These calculated values have been blurred a little, so none is exact.

For reference, the approximate HSE06 + spin-orbit coupling segregation energy relative to the bulk for As for Si in the film (site 1, with 4 Ti and 1 Si as neighbours) at a contact of amorphous Ti0.50Si0.50 on Si, sample 1 is -1.04 eV.
This section concerns Pb incorporated on Ge or Si sites at the boundary between the Si$_{0.75}$Ge$_{0.25}$ layer and the underlying Si(001) (1.69×10¹⁴ per cm²) (remark: the alloy is an ordered stand-in), whose segregation energy E$_{seg}$ from the Si$_{0.75}$Ge$_{0.25}$ interior in approximate HSE is 0.0 eV.
In the approximate r²SCAN description of interfacial In occupying Al or Ga lattice sites in the Al$_{0.5}$Ga$_{0.5}$As/GaAs(001) heterostructure (0.78×10¹⁴ per cm²), the change in the band offsets of Al$_{0.5}$Ga$_{0.5}$As relative to GaAs is 0.00 eV.
The approximate HSE data give the segregation energy E$_{seg}$ from the GaN interior for Cl_i at the AlN/GaN(0001) heterointerface (2.85×10¹⁴ per cm²) as -0.22 eV.
Approximate r²SCAN puts the migration energy (E$_m$) parallel to [0 1 0] for migration of the magnesium interstitial in aluminum oxide (C2/m, θ-phase, doubly positive) at 0.8 eV.
Within the approximate HSE approximation, the (1+/1−) defect level below the bottom of the conduction band for the calcium–nitrogen complex ($\mathrm{Ca_{Ga}}$–$\mathrm{N_{O}}$) in β-gallium(III) oxide (C2/m) (remark: Ca_Ga–N_O(+1) has rearranged away from the named sites; the host may rearrange around Ca_Ga–N_O(+1)) takes the value about 2.02 eV.
If approximate r²SCAN is used for the magnesium–zinc complex ($\mathrm{Mg_{In}}$–$\mathrm{Zn_{In}}$) in cubic indium(III) oxide, the resulting metastable (0/1−) defect level above the top of the valence band is 0.93 eV.
The entry for B on C's site next to B on C's site in 3C-SiC (F-43m) records the approximate HSE (1+/0) defect level below the bottom of the conduction band as about 2.1 eV.
The approximate HSE result for the pairing energy for E$_F$ at the CBM (positive if bound) of the silicon–hydrogen complex ($\mathrm{Si_{Ga}}$–$\mathrm{H_{i}}$) in monoclinic gallium(III) oxide is about 0.43 eV.
For migration of the iron interstitial in germania (P3$_1$21, α-quartz, doubly positive, unpaired electrons: 4), the approximate r²SCAN upper-bound migration barrier for 3D percolation is about 1.24 eV.
Estimated pairing energy for neutral defects (positive if bound) for the beryllium–yttrium complex ($\mathrm{Be_{Al}}$–$\mathrm{Y_{Al}}$) in wurtzite aluminum nitride (P6$_3$mc) (approximate HSE): about 0.2 eV.
With approximate dielectric-dependent hybrid + spin-orbit coupling, the conduction-band offset (SrZrO$_3$ minus KTa$_{0.5}$Nb$_{0.5}$O$_3$) for KTa0.5Nb0.5O3/SrZrO3 on PrScO3(001) (remark: this method failed a lab check: barrier for electrons) is 2.3 eV.
The unrelaxed work of adhesion for crystalline Hf3AlN4 on amorphous ZrO2 with 7 O/nm² between them (remark: a learned potential made the glass), according to approximate r²SCAN, is 5.6 J m⁻².
For C on O's site next to a vacancy of O in monoclinic HfO2 (P21/c) (remark: C_O–v_O(+8) may not be converged; C_O–v_O(+6) may not be converged), approximate HSE gives the (8+/6+) defect level below the bottom of the conduction band as 4.96 eV.
